Calculated results with some random noise added

## 4H-SiC in P63mc, nearest-neighbour configuration of the O interstitial and an interstitial O atom
approximate HSE06 results
0/-2 charge-state transition energy above the VBM: 2.25 eV

## wurtzite AlN in P63mc, Hf on Al's site next to S on N's site
approximate HSE06 results
binding energy associated with Hf_Al(+1) + S_N(+1) → Hf_Al–S_N(+2): -0.51 eV

## c-BN, V_B-H_i complex
approximate HSE06 results
binding energy (Fermi level at the valence band's top): 3.33 eV

## germanium, B atom at an interstitial site in the +1 charge state
approximate r2SCAN results
long-range migration barrier (in all three dimensions): 0.45 eV

## monoclinic HfO2 in P21/c, substitutional Si on the Hf site and In substituting for Hf on neighbouring sites
approximate HSE06 results
remark: the host may rearrange around In_Hf–Si_Hf(+1)
ε(+1/0) above the valence band maximum: 0.03 eV

## HfZrO4 in Pc, W on the Hf site next to an O interstitial, an ordered alloy
approximate HSE06 results
binding energy (positive if they attract) (between neutral defects): 2.58 eV

## AlAs in F-43m, H atom at an interstitial site carrying total charge -1, zinc-blende
approximate HSE06 results
migration barrier (in all three dimensions): 1.59 eV

## wurtzite ZnO, In in place of one Zn atom paired with an In_Zn substitution
approximate HSE06 results
binding energy (positive if they attract) (between neutral defects): -0.29 eV

## β-Ga2O3 in C2/m, complex of Hf at a Ga site and substitutional Li on the Ga sublattice
approximate HSE06 results
energy released by the reaction Hf_Ga(+1) + Li_Ga(-2) → Hf_Ga–Li_Ga(-1): 1.22 eV

## Al2O3 in C2/m, La migration by the interstitial mechanism, θ-phase, charge +3
approximate r2SCAN results
energy barrier for diffusion (excluding formation) (along [0 1 0]): 1.22 eV

## strontium titanium oxide (SrTiO3) in I4/mcm, vanadium interstitial migration, tetragonal, charge state +5
approximate HSE06 results
three-dimensional migration energy: 1.72 eV

## bulk 2H-MoS2, B in interstitial configuration, q = -1
approximate r2SCAN results
hopping barrier for long-range diffusion (within the (0 0 1) plane): 0.74 eV

## α-quartz SiO2, B replacing a Si atom next to a K interstitial
approximate HSE06 results
remark: the host may rearrange around B_Si–K_i(-2); some electrons of B_Si–K_i(-2) may be the host's own
distance of the 0/-2 level below the conduction band: 0.61 eV

## ZnTe in F-43m, interstitially diffusing K, q = +1, zinc-blende
approximate r2SCAN results
remark: The lowest form's or the saddle's largest moves, in the smaller cell and then in HSE06, add up to over 0.8 Å, so HSE06's value is less sure
kinetic barrier to long-range diffusion (in all three dimensions): 1.24 eV

## zinc-blende GaAs, complex of a vacancy on the Ga site and a Li interstitial
approximate HSE06 results
remark: the atom fills the vacancy; v_Ga can rearrange into a lower defect
pair binding energy for a Fermi level at mid-gap: 2.67 eV

## Mo in Im-3m, diffusing He interstitials, bcc
approximate r2SCAN results
migration enthalpy (in all three dimensions): 0.23 eV